- monoclinic Ge5S4Se (C2/m, No. 12): ML-r2SCAN+rVV10 compression modulus 70 GPa
- tetragonal Ca2La2Ni10Sn2P7 (P4/nmm, No. 129): ML-DFT (r2SCAN) compression modulus 114 GPa
- orthorhombic Mn3Bi7O20 (Cmmm, No. 65): ML-DFT (r2SCAN) compression modulus 141 GPa
- monoclinic BeV2As2P2O16 (C2, No. 5): ML-DFT (PBEsol) compression modulus 47.0 GPa
- Rb3Y2ScSe3S3 (C2/m): ML-DFT (r2SCAN) compression modulus 42.7 GPa
- CsAlSe2 (C2/c): ML-DFT (r2SCAN) compression modulus 15.9 GPa
- Nd3Sm2Cr5S10O5 (C2/m): ML-r2SCAN+rVV10 compression modulus 113 GPa
- Hf2Ge (I4/mmm): ML-DFT (r2SCAN) compression modulus 135 GPa
- tetragonal Nb2RuIr (P4/mmm, No. 123): ML-DFT (r2SCAN) compression modulus 262 GPa
- SrCaPd4Al3 (P4/mmm): ML-DFT (r2SCAN) compression modulus 71 GPa
- orthorhombic Ti3ZnAl2 (Cmmm, No. 65): ML-DFT (r2SCAN) compression modulus 118 GPa
- Mg2GaAg (P4/mmm): ML-DFT (r2SCAN) compression modulus 61 GPa
- tetragonal Sb3O2S3 (I4/mmm, No. 139): ML-DFT (r2SCAN) compression modulus 65 GPa
- rhombohedral AlInGa2Ag2S8 (R3, No. 146): ML-DFT (r2SCAN) compression modulus 47.7 GPa
- cubic La2AgZn (Fm-3m, No. 225): ML-DFT (r2SCAN) compression modulus 52 GPa
- trigonal ThU3Ti2Au6Se24 (P-31m, No. 162): ML-r2SCAN+D4 compression modulus 36.1 GPa